Calculated results with some random noise added

Crystal, Space group, Case, Functional, Result
lanthanum(III) oxide (La2O3), "P-3m1, No. 164", "vacancy-assisted diffusion of substitutional C on O sites, hexagonal, charge state 0", approximate r²SCAN, migration barrier in the (0 0 1) plane 1.04 eV
titania (TiO2), "P42/mnm, No. 136", "migration of the Be interstitial, rutile, charge state +2", approximate r²SCAN, energy barrier for migration along [0 0 1] 1.22 eV